Machine-learning estimates, not calculations

compound, theory, remark, separation work [J/m²]
R32 Ni3Se2(10-11) on Pnma MoO3(100), surrogate r2SCAN+rVV10, this method failed a lab check: work of separation, 0.59
α-W(110) on a PbTe(110) substrate, surrogate r2SCAN+rVV10, this method failed a lab check: work of separation, 1.92
Zr₅Te₆(10-11) on an Ag₂F(10-10) substrate, surrogate r2SCAN+rVV10, -, 1.13
I23 Bi12GeO20(100) on P-421m BaSe3(001), surrogate r2SCAN+rVV10, -, 0.46
Ti₃O(0001) on a LaNi₂(111) substrate, surrogate r2SCAN+rVV10, -, 3.08
P-3m1 La2O3(0001) on Fm-3m K2S(111), surrogate r2SCAN+rVV10, -, 0.31
W₂C(010) on a Zr(10-10) substrate, surrogate r2SCAN+rVV10, -, 5.35
TlInSe₂(100) on a Na₂PtO₂(011) substrate, surrogate r2SCAN+rVV10, -, 0.37